Surrogate-model predictions

[ML-r2SCAN+rVV10] cubic LaPb3(100)/orthorhombic Fe3Al2Si4(010): work of separation per unit area = 2.06 J/m²
[ML-r2SCAN+rVV10] face-centered cubic Au(111)/tetragonal Nb5Si3(101): work of separation per unit area = 3.14 J/m²